Surrogate-model predictions

{"compound": "silicon carbide", "space_group": "F-43m, no. 216", "system": "diffusion of Si-site Bi via Si vacancies, 3C, charge state -2", "method": "ML-predicted HSE06 hybrid DFT", "migration barrier [eV]": 3.85}
{"compound": "Ga2O3", "space_group": "C2/m", "system": "P migration by the vacancy mechanism, β-phase, on Ga's site, paired with a vacancy of Ga, charge -1", "method": "ML-estimated r2SCAN meta-GGA", "migration barrier [eV]": 3.65}
{"compound": "TiO2", "space_group": "P42/mnm", "system": "Au migration by the interstitial mechanism, rutile, charge +2", "method": "ML-predicted r2SCAN meta-GGA", "migration barrier [eV]": 0.7}
{"compound": "TiC", "space_group": "Fm-3m", "system": "Na migration by the vacancy mechanism, rock-salt, on C's site, paired with a vacancy of C", "method": "surrogate r2SCAN meta-GGA", "migration barrier [eV]": 4.67}
{"compound": "CdTe", "space_group": "F-43m", "system": "P migration by the interstitial mechanism, zinc-blende, charge +1", "method": "surrogate HSE06 hybrid DFT", "migration barrier [eV]": 0.66}
{"compound": "titanium nitride", "space_group": "Fm-3m, no. 225", "system": "diffusion of N-site Sn via N vacancies, rock-salt", "method": "ML-r2SCAN meta-GGA", "migration barrier [eV]": 4.07}
{"compound": "ZnS", "space_group": "F-43m", "system": "Mo migration by the interstitial mechanism, zinc-blende, charge +3", "method": "surrogate HSE06 hybrid DFT", "migration barrier [eV]": 1.43}
{"compound": "Al2O3", "space_group": "C2/m", "system": "Fe migration by the interstitial mechanism, θ-phase, charge +2", "method": "surrogate r2SCAN meta-GGA", "migration barrier [eV]": 0.69}